Surrogate-model predictions

KTaO3 (110)/RbLuS2 (10-14) was studied in ML-r2SCAN+rVV10, where its ideal work of separation equals 0.69 J/m².